- PdBaF₆ in #166: ML-HSE06 predicted least direct gap 4.40 eV
- Ba2YbPaO6 in Fm-3m: ML-r2SCAN predicted least direct gap 0.99 eV
- CsCl₂ in #12: ML-r2SCAN+rVV10 predicted least direct gap 2.96 eV
- TiKHSO₃ in #6: ML-r2SCAN+rVV10 predicted least direct gap 2.27 eV